Values estimated by a neural network for possibly hypothetical materials:

When CaY2Se2S2 (Pnma) (temperature: 300) is calculated with ML-r2SCAN+rVV10, the Tr(κ_L)/3 of the isotopically pure material at room temperature (BTE, r2SCAN functional) is 2.9 W/(m K).
We ran ML-r2SCAN+U on W2SrBaO8 (P-4m2) (at a temperature of 300 K) and found that its isotopically pure lattice thermal conductivity is 1.9 W/(m K).
When Gd2F3 (C2/m) (at 300 K) is calculated with ML-r2SCAN+rVV10, the isotopically pure lattice thermal conductivity is 4 W/(m K).
We ran ML-r2SCAN on La2Gd4O9 (P-1) (at 300 K) and found that its isotopically pure lattice thermal conductivity is 3.1 W/(m K).
We ran ML-r2SCAN+rVV10 on CaGeS2 (P21/m) (at a temperature of 300 K) and found that its isotopically pure lattice thermal conductivity is 2.9 W/(m K).
We ran ML-r2SCAN on Y2CaTe4 (P2/m) (at a temperature of 300 K) and found that its isotopically pure lattice thermal conductivity is 4 W/(m K).
When BeMgSi2P4 (C2) (temperature: 300) is calculated with ML-r2SCAN, the Tr(κ_L)/3 of the isotopically pure material at room temperature (BTE, r2SCAN functional) is 34 W/(m K).
When Mg2Ca3Ba3O8 (Amm2) is calculated with ML-r2SCAN, the Tr(κ_L)/3 of the isotopically pure material at room temperature (BTE, r2SCAN functional) is 3 W/(m K).
When Dy2Er4IrO12 (P2/c) (at 300 K) is calculated with ML-r2SCAN, the isotopically pure lattice thermal conductivity is 4 W/(m K).
When PdMgO3 (R-3) is calculated with ML-r2SCAN+rVV10, the Tr(κ_L)/3 of the isotopically pure material at room temperature (BTE, r2SCAN functional) is 26 W/(m K).
When AlCsO3 (R3c) (temperature: 300) is calculated with ML-r2SCAN, the Tr(κ_L)/3 of the isotopically pure material at room temperature (BTE, r2SCAN functional) is 1.4 W/(m K).
When MgIn2S4 (Fd-3m) (at a temperature of 300 K) is calculated with ML-r2SCAN, the isotopically pure lattice thermal conductivity is 7 W/(m K).